Source of all values: a machine-learned model estimating the named method's output, not calculations or measurements. Some random noise has been added.

Using ML-estimated DFT-HSE06, we find that the Eb (neutral defects, positive means attraction) for a vacancy on the fluorine sublattice paired with a silver interstitial defect (V_{F}–Agᵢ) in cubic CaF₂ is 1.40 eV.
We consider Cr on W's site next to interstitial Ta in 2H-WS2 (P63/mmc), for which the ML-estimated DFT-HSE06 pair binding energy (neutral defects, positive = bound) is about 1.5 eV.
Evaluating the complex binding energy (neutral defects, positive if bound) for the Sr–Cl complex ($\mathrm{Sr_{Ge}}$–$\mathrm{Cl_{i}}$) in Ge with ML-estimated DFT-HSE06 gives 2.20 eV.
The ML-estimated DFT-r2SCAN value of the interfacial segregation energy for Ag at an interstitial site at the Hf0.9Si0.1O1.45N0.36/SiGe(001) interface (remark: an idealized interface; a learned potential made the glass) is about -1.8 eV.
Next is an oxygen–nickel defect pair (O_i–Ni_Si) in diamond cubic Si (#227), where ML-estimated DFT-HSE06 puts the binding energy (positive if they attract) (between neutral defects) at 0.3 eV.
This section concerns the vacancy-centred CV cluster in diamond cubic silicon (#227) after capturing the Cu_i defect (remark: all defects neutral), whose interstitial-to-cluster binding energy in ML-estimated DFT-HSE06 is 3.8 eV.
The interfacial dopant segregation energy for the F_i defect at an interface site in the Ta0.7Ga0.3O2.2/silicon(001) stack (remark: an idealized interface; a learned potential made the glass), according to ML-estimated DFT-r2SCAN, is -0.5 eV.
ML-estimated DFT-HSE06 predicts the neutral-interstitial binding energy for a single Cl interstitial bound to the vacancy-centred P4V cluster in diamond-cubic Ge (Fd-3m) to be 2.0 eV.
ML-estimated DFT-r2SCAN predicts the interfacial segregation energy (energy at the preferred interface site, taking the semiconductor interior as zero) for B at an interstitial site at the silicon(110) face beneath a layer of tin (white tin) (remark: an idealized interface) to be -2.29 eV.
